Surrogate-model predictions for known or invented materials.

c-BN(001)–MoIr3 interface | ML-r2SCAN with HSE06 band edges (remark: this method failed a lab check) | electron barrier: 3.6 eV
CdS(000-1)–RhO2 interface | ML-r2SCAN with HSE06 band edges (remark: this method failed a lab check) | electron barrier: 1.1 eV
YCu2 on diamond(111) | ML-r2SCAN with HSE06 band edges (remark: this method failed a lab check) | electron barrier: 4.1 eV
ZnO(10-10)–Pd interface | ML-r2SCAN with HSE06 band edges (remark: this method failed a lab check) | electron barrier: 0.6 eV
Sc3FeC4 on 3C-SiC(001) | ML-r2SCAN with HSE06 band edges (remark: this method failed a lab check) | electron barrier: 0.3 eV
Ge(110)–ZrRu2 interface | ML-r2SCAN with HSE06 band edges (remark: this method failed a lab check) | electron barrier: 0.5 eV
N-terminated diamond(110)–Nb2Se3 interface | ML-r2SCAN with HSE06 band edges (remark: this method failed a lab check) | electron barrier: 2.5 eV
AlGaAs2(001)–TiSb interface | ML-r2SCAN with HSE06 band edges (remark: this method failed a lab check) | electron barrier: 0.8 eV
In2AsP(110)–Nb3Sb interface | ML-r2SCAN with HSE06 band edges (remark: this method failed a lab check) | electron barrier: 0.0 eV
InGaP2(110)–NiBi2 interface | ML-r2SCAN with HSE06 band edges (remark: this method failed a lab check) | electron barrier: 0.9 eV
InAlAs2(001)–LaH2 interface | ML-r2SCAN with HSE06 band edges (remark: this method failed a lab check) | electron barrier: 0.1 eV
GaN(0001)–MnSi interface | ML-r2SCAN with HSE06 band edges (remark: this method failed a lab check) | electron barrier: 0.8 eV